Estimates for ideal, clean interfaces

According to ML-predicted r2SCAN+rVV10, P4/mbm Ta3B2(100) on P42/mnm SnO2(100) (remark: this method failed a lab check: work of separation) has an ideal work of separation (W_sep) of 3.9 J/m².
According to ML-predicted r2SCAN+rVV10, P63/mmc Pt2B(0001) on Fd-3m Si(111) (remark: this method failed a lab check: work of separation) has an ideal work of separation (W_sep) of 3.5 J/m².
At the ML-predicted r2SCAN+rVV10 level, Ta3Al2C(110) grown on ferroelectric orthorhombic HfO2(110) (remark: this method failed a lab check: work of separation) shows an ideal work of separation (W_sep) of 2.5 J/m².
At the ML-predicted r2SCAN+rVV10 level, SrO(100) grown on Cs2ZrCl6(100) shows an ideal work of separation (W_sep) of 0.2 J/m².
At the ML-predicted r2SCAN+rVV10 level, P-6m2 TaN(10-10) on Pm-3m ZrRu(100) shows an ideal work of separation (W_sep) of 3.9 J/m².
At the ML-predicted r2SCAN+rVV10 level, Pm-3n W(100) on Pnma NiGe(001) shows an ideal work of separation (W_sep) of 4 J/m².
According to ML-predicted r2SCAN+rVV10, Hf(0001) grown on SiO2(100) [P4_12_12] (remark: this method failed a lab check: work of separation) has an ideal work of separation (W_sep) of 3.2 J/m².
At the ML-predicted r2SCAN+rVV10 level, CuInS2(110) grown on YScO3(100) shows an ideal work of separation (W_sep) of 1.2 J/m².
At the ML-predicted r2SCAN+rVV10 level, Im-3m W(111) on Pm-3m Pd3Sn(111) shows an ideal work of separation (W_sep) of 3.7 J/m².
At the ML-predicted r2SCAN+rVV10 level, AuSn(10-11) grown on NiSb2(101) shows an ideal work of separation (W_sep) of 1.3 J/m².
According to ML-predicted r2SCAN+rVV10, NdHg(111) grown on MgCl2(0001) (remark: this method failed a lab check: work of separation) has an ideal work of separation (W_sep) of 0.2 J/m².
According to ML-predicted r2SCAN+rVV10, Ti3O(0001) grown on Ba5Sb4(201) (remark: this method failed a lab check: work of separation) has an ideal work of separation (W_sep) of 1.9 J/m².